Machine-learning estimates, not calculations

compound, symmetry, case, functional, migration barrier [eV]
SiC, P63mc, "N migration by the interstitial mechanism, 4H, charge +3", ML-estimated HSE06, 1.73